Values estimated by a neural network for known or invented materials.

| crystal | symmetry | functional | shear modulus [GPa] |
|---|---|---|---|
| cubic Zr$_{2}$Sc$_{9}$ReN$_{9}$ | #225 | ML-r²SCAN | 135 |